Machine-learning estimates, not calculations

Calculations on P-4m2 InGaSb2(001) [zincblende (100)] on R-3m AgInO2(01-12) with ML-r²SCAN+rVV10 yield a W_sep of 0.98 J m⁻². With ML-r²SCAN+rVV10, we obtain for I41md NbAs(103) on Fm-3m LaMg3(110) a W_sep of 2.26 J m⁻².